Estimates for ideal, clean interfaces

P42/mnm RuO2(110) on Fm-3m GeTe(100) by estimated r2SCAN+rVV10 (remark: this method failed a lab check: work of separation) -> work of separation 1.34 J/m²